Predictions of a model fitted to DFT for known or invented materials.

ML-r2SCAN meta-GGA run on monoclinic S12Si3Y4 (space group P21/c, #14), calculated at 300 K finished: isotopically pure lattice thermal conductivity = 0.85 W/(m K)
ML-r2SCAN meta-GGA run on rhombohedral OSZn2 (space group R3m, #160), calculated at 300 K finished: isotopically pure lattice thermal conductivity = 22.2 W/(m K)
ML-r2SCAN meta-GGA run on monoclinic C14H17NO2 (space group P21, #4), temperature: 300 finished: mean lattice thermal conductivity with one isotope of each element at 300 K by the Boltzmann equation in r2SCAN = 1.40 W/(m K)
ML-r2SCAN meta-GGA run on monoclinic CrOS2Sc (space group C2/m, #12), calculated at 300 K finished: isotopically pure lattice thermal conductivity = 8.9 W/(m K)
ML-r2SCAN+U run on orthorhombic Na2NiO2 (space group Immm, #71), calculated at 300 K finished: isotopically pure lattice thermal conductivity = 21.2 W/(m K)
ML-r2SCAN+rVV10 run on cubic AsCsRb2 (space group Fm-3m, #225) finished: mean lattice thermal conductivity with one isotope of each element at 300 K by the Boltzmann equation in r2SCAN = 0.56 W/(m K)
ML-r2SCAN meta-GGA run on orthorhombic MgO4ZnZr (space group Imma, #74), calculated at 300 K finished: isotopically pure lattice thermal conductivity = 10.4 W/(m K)
ML-r2SCAN meta-GGA run on Ge5Al2S8 (space group I-4m2), at 300 K finished: isotopically pure lattice thermal conductivity = 2.41 W/(m K)
ML-r2SCAN+U run on orthorhombic CuFeGaO4 (space group Imma, #74), calculated at 300 K finished: isotopically pure lattice thermal conductivity = 16.6 W/(m K)
ML-r2SCAN meta-GGA run on Gd4Si3S12 (space group P21), temperature: 300 finished: mean lattice thermal conductivity with one isotope of each element at 300 K by the Boltzmann equation in r2SCAN = 0.85 W/(m K)
ML-r2SCAN+rVV10 run on O7Sn2Yb2 pyrochlore, temperature: 300 finished: mean lattice thermal conductivity with one isotope of each element at 300 K by the Boltzmann equation in r2SCAN = 4.9 W/(m K)
ML-r2SCAN+rVV10 run on Sn5Se6 (space group P21/c), at 300 K finished: isotopically pure lattice thermal conductivity = 0.79 W/(m K)